{"compound": "non-crystalline Bi0.5Y0.33B0.17O1.5", "method": "ML-r2SCAN+rVV10", "remark": "a learned potential made the glass", "Young's modulus E [GPa]": 58}
{"compound": "non-crystalline Se0.39Te0.38Si0.23", "method": "ML-r2SCAN+rVV10", "remark": "a learned potential made the glass", "Young's modulus E [GPa]": 13.6}
{"compound": "non-crystalline yttrium aluminum oxynitride (Al/(Y+Al) = 0.07, N/(N+O) = 0.31)", "method": "ML-r2SCAN+rVV10", "remark": "a learned potential made the glass", "Young's modulus E [GPa]": 108}
{"compound": "amorphous Nb70Bi16La10Sb4 oxide", "method": "ML-r2SCAN+rVV10", "remark": "a learned potential made the glass", "Young's modulus E [GPa]": 67}
{"compound": "non-crystalline silicon boron oxynitride (B/(Si+B) = 0.45, N/(N+O) = 0.3)", "method": "ML-r2SCAN+rVV10", "remark": "a learned potential made the glass", "Young's modulus E [GPa]": 79}
{"compound": "a-Fe0.81Ta0.16Ni0.03", "method": "ML-r²SCAN", "remark": "a learned potential made the glass; the modulus is about 15% above a fully relaxed glass's", "Young's modulus E [GPa]": 150}
{"compound": "a-Fe0.64Ta0.21Si0.15", "method": "ML-r²SCAN", "remark": "a learned potential made the glass; the modulus is about 15% above a fully relaxed glass's", "Young's modulus E [GPa]": 162}
{"compound": "amorphous Ni69Zn19P12", "method": "ML-r²SCAN", "remark": "a learned potential made the glass; the modulus is about 15% above a fully relaxed glass's", "Young's modulus E [GPa]": 110}
{"compound": "amorphous La63Hf24Nb13 oxide", "method": "ML-r2SCAN+rVV10", "remark": "a learned potential made the glass", "Young's modulus E [GPa]": 91}
{"compound": "non-crystalline In0.89Mg0.11O1.45", "method": "ML-r2SCAN+rVV10", "remark": "a learned potential made the glass", "Young's modulus E [GPa]": 111}
{"compound": "amorphous Mo oxynitride with 28% N", "method": "ML-r2SCAN+rVV10", "remark": "a learned potential made the glass", "Young's modulus E [GPa]": 93}
{"compound": "non-crystalline Ta0.84Sr0.13Hf0.03O2.29", "method": "ML-r2SCAN+rVV10", "remark": "a learned potential made the glass", "Young's modulus E [GPa]": 86}
{"compound": "amorphous Te62Nb26Hf12 oxide", "method": "ML-r2SCAN+rVV10", "remark": "a learned potential made the glass", "Young's modulus E [GPa]": 58}
{"compound": "non-crystalline Zr0.48Bi0.28W0.24O2.1", "method": "ML-r2SCAN+rVV10", "remark": "a learned potential made the glass", "Young's modulus E [GPa]": 73}
{"compound": "amorphous Ta77Nb16Ti7 oxide", "method": "ML-r2SCAN+rVV10", "remark": "a learned potential made the glass", "Young's modulus E [GPa]": 89}
{"compound": "non-crystalline P0.45Al0.37K0.18O1.77", "method": "ML-r2SCAN+rVV10", "remark": "a learned potential made the glass", "Young's modulus E [GPa]": 46.5}
{"compound": "amorphous Ta52Fe48 oxide", "method": "ML-r2SCAN+rVV10", "remark": "a learned potential made the glass", "Young's modulus E [GPa]": 90}
{"compound": "non-crystalline Nb0.66Pb0.34O1.99", "method": "ML-r2SCAN+rVV10", "remark": "a learned potential made the glass", "Young's modulus E [GPa]": 48.0}
{"compound": "non-crystalline Sn0.72In0.15Zn0.13Ox", "method": "ML-r2SCAN+rVV10", "remark": "a learned potential made the glass", "Young's modulus E [GPa]": 123}
{"compound": "non-crystalline boron-hydrogen (89 at.% B and 11 at.% H, 3.318 g/cm3)", "method": "ML-r2SCAN+rVV10", "remark": "a learned potential made the glass", "Young's modulus E [GPa]": 657}
{"compound": "non-crystalline S0.84Ge0.12Ga0.04", "method": "ML-r2SCAN+rVV10", "remark": "a learned potential made the glass", "Young's modulus E [GPa]": 12.0}
{"compound": "amorphous Pd57Ca43 oxide", "method": "ML-r2SCAN+rVV10", "remark": "a learned potential made the glass", "Young's modulus E [GPa]": 69}
{"compound": "non-crystalline Hf0.75Y0.25O1.88", "method": "ML-r2SCAN+rVV10", "remark": "a learned potential made the glass", "Young's modulus E [GPa]": 141}
{"compound": "non-crystalline Si0.65Bi0.26Mg0.09O1.78", "method": "ML-r2SCAN+rVV10", "remark": "a learned potential made the glass", "Young's modulus E [GPa]": 61}
{"compound": "non-crystalline Si0.6Sn0.32Lu0.08O1.96", "method": "ML-r2SCAN+rVV10", "remark": "a learned potential made the glass", "Young's modulus E [GPa]": 75}
{"compound": "non-crystalline Mg0.31W0.25Zr0.24N0.2", "method": "ML-r²SCAN", "remark": "a learned potential made the glass; the modulus is about 15% above a fully relaxed glass's", "Young's modulus E [GPa]": 109}
{"compound": "non-crystalline Al0.53C0.47 (2.539 g/cm3)", "method": "ML-r2SCAN+rVV10", "remark": "a learned potential made the glass", "Young's modulus E [GPa]": 219}
{"compound": "non-crystalline Zr0.97H0.03 (2.195 g/cm3)", "method": "ML-r2SCAN+rVV10", "remark": "a learned potential made the glass", "Young's modulus E [GPa]": 67}
{"compound": "amorphous Al41Mg36Bi23 oxynitride with 39% N", "method": "ML-r2SCAN+rVV10", "remark": "a learned potential made the glass", "Young's modulus E [GPa]": 113}
{"compound": "amorphous Si69Zr26Ca5 oxynitride with 67% N", "method": "ML-r2SCAN+rVV10", "remark": "a learned potential made the glass", "Young's modulus E [GPa]": 161}
{"compound": "amorphous Ge18In10Se72", "method": "ML-r2SCAN+rVV10", "remark": "a learned potential made the glass", "Young's modulus E [GPa]": 17.3}
{"compound": "amorphous Ge11S7Se82", "method": "ML-r2SCAN+rVV10", "remark": "a learned potential made the glass", "Young's modulus E [GPa]": 11.9}